Ca3WN4 [Pmn21] / ML-HSE06 hybrid DFT / estimated E_g^dir (with SOC): 3.93 eV
C6H6S6Pu [Pnnm] / ML-HSE06 hybrid DFT / estimated E_g^dir (with SOC): 1.68 eV
Ca8BH17C8N2O2 [P-1] / ML-HSE06 hybrid DFT / estimated E_g^dir (with SOC): 3.54 eV
KTlCeF6 [P312] / ML-r2SCAN meta-GGA / estimated E_g^dir (with SOC): 2.06 eV
TlScSe2 [R-3m] / ML-r2SCAN+rVV10 / estimated E_g^dir (with SOC): 1.58 eV
Rb2CdFeBr6 [R-3] / ML-HSE06 hybrid DFT / estimated E_g^dir (with SOC): 2.96 eV
TlSbZnS3 [P2_1/m] / ML-r2SCAN+rVV10 / estimated E_g^dir (with SOC): 1.55 eV
Sr2Ag2USe6 [C2/m] / ML-HSE06 hybrid DFT / estimated E_g^dir (with SOC): 1.01 eV
Na2InPrTe4 [I-4] / ML-HSE06 hybrid DFT (remark: 4f levels left out) / estimated E_g^dir (with SOC): 1.96 eV
AgBr [F-43m] / ML-r2SCAN meta-GGA / estimated E_g^dir (with SOC): 1.34 eV
Cs2AgLuSb2 [Ibam] / ML-r2SCAN+rVV10 / estimated E_g^dir (with SOC): 1.27 eV
Tl4AgSb4H3Br20 [C2/c] / ML-r2SCAN+rVV10 / estimated E_g^dir (with SOC): 2.25 eV
RaThN2 [P6_3/mmc] / ML-HSE06 hybrid DFT / estimated E_g^dir (with SOC): 1.17 eV
SnCPH6Br3 [Pm] / ML-HSE06 hybrid DFT / estimated E_g^dir (with SOC): 1.91 eV
CsBi2Br2Cl9 [C2/c] / ML-r2SCAN+rVV10 / estimated E_g^dir (with SOC): 2.23 eV
Li2U2MoO10 [P2_1/c] / ML-r2SCAN meta-GGA / estimated E_g^dir (with SOC): 2.03 eV
CsK2Br3 [P-3m1] / ML-r2SCAN+rVV10 / estimated E_g^dir (with SOC): 4.78 eV
Li3TeO4F [P-43m] / ML-HSE06 hybrid DFT / estimated E_g^dir (with SOC): 5.09 eV
Cs2CoVSe4 [C2/m] / ML-HSE06 hybrid DFT / estimated E_g^dir (with SOC): 1.66 eV
AcY2Fe3P6O24 [P21/m] / ML-HSE06 hybrid DFT / estimated E_g^dir (with SOC): 3.79 eV
Pb6Sb10O21 [P-1] / ML-HSE06 hybrid DFT / estimated E_g^dir (with SOC): 3.06 eV
Na3CdSbTe4 [P2_1/c] / ML-r2SCAN+rVV10 / estimated E_g^dir (with SOC): 1.48 eV
TcPtSe2O8 [C2/m] / ML-HSE06 hybrid DFT / estimated E_g^dir (with SOC): 2.56 eV
BaNb2O6 [P2_1/c] / ML-r2SCAN meta-GGA / estimated E_g^dir (with SOC): 3.48 eV